To the reader: each result here is what a machine-learned model estimates the named functional would give, not a calculation or measurement. Some random noise has been added.

Question: For the C interstitial held at a cluster of three P substituted next to a vacancy in silicon, what is the interstitial trapping energy (energy before capture minus energy after, neutral charge states throughout) in ML-estimated HSE06? Answer: 2.6 eV.
For a single Ni atom replacing Si next to Fe substituting for Ge in SiGe, ordered as zinc blende (the real alloy is random) (remark: all defects neutral), the ML-estimated HSE06 pair binding energy is 0.4 eV.
Method: ML-estimated HSE06; property: neutral-pair binding energy (positive when the pair is more stable than its separate neutral parts); structure: the nearest-neighbour configuration of O occupying one Si site and a single Zn interstitial in SiGe, ordered as zinc blende (the real alloy is random); value: 2.8 eV.
Next is an interstitial vanadium atom next to the Zn interstitial in germanium, where ML-estimated HSE06 puts the pairing energy (isolated neutral defects minus neutral pair, positive if bound) at 1.1 eV.
For reference, the ML-estimated HSE06 pair binding energy (energy of the isolated neutral defects minus that of the neutral pair) for interstitial Mo with interstitial N as its nearest neighbour in Si (Fd-3m) is 1.6 eV.
For reference, the ML-estimated HSE06 vacancy-dopant cluster binding energy (amount by which the neutral cluster lies below all its isolated neutral parts) for the dopant-decorated vacancy N3BeV in Ge (Fd-3m) is 5.82 eV.
Our ML-estimated HSE06 estimate of the defect-defect binding energy for the Pd interstitial and a substitutional Y atom on neighbouring sites in Si (Fd-3m) (remark: all defects neutral) is 2.3 eV.
With exchange and correlation described by ML-estimated HSE06, the complex binding energy (sum of the two neutral formation energies minus that of the neutral pair) for a substitutional Zn atom paired with the Se_Ge substitutional defect at nearest-neighbour distance in Ge is 1.6 eV.
The table lists the ML-estimated HSE06 neutral-state binding energy for a pair of adjacent defects in Ge (Fd-3m) comprising one Au atom in place of a host Ge atom and Mg at a site normally held by Ge as 1.0 eV.
With the ML-estimated HSE06 functional, the neutral complex binding energy for silicon with a substitutional Sr atom sitting right next to Bi on a host lattice site works out to 1.88 eV.
Estimated incremental binding energy (separate cluster and interstitial minus the combined complex, all neutral) for an extra Ru atom between lattice sites attached to a vacancy whose nearest neighbours include two Se in Ge (Fd-3m) (ML-estimated HSE06): 2.6 eV.
System: vanadium on the Si sublattice and Cd occupying one Si site in adjacent positions in the Si (Fd-3m) lattice; functional: ML-estimated HSE06; association energy (energy released on pairing, with all species neutral): 1.02 eV.
Density functional theory with ML-estimated HSE06 puts the binding energy of the added interstitial for the dopant-decorated vacancy C3V in Si (Fd-3m) after capturing an extra Ti atom between lattice sites (remark: all defects neutral) at about 4.6 eV.
Our ML-estimated HSE06 estimate of the stepwise interstitial binding energy for silicon containing the Mn_i defect attached to the vacancy-centred Ga2V cluster (remark: all defects neutral) is 2.1 eV.
